At the ML-r²SCAN level, the (10-17) surface of Ba2BiF [R-3m, rhombohedral] shows a γ_surf of 0.39 J/m2.

At the ML-r2SCAN+rVV10 level, Fr2SnAs2S6 [P-3m1] shows a shear modulus G of 14.9 GPa.